# Output of a DFT surrogate

When a (100) slab of KLiSe (Pnma) is calculated with ML-r²SCAN+rVV10, the ionization energy is 2.80 eV.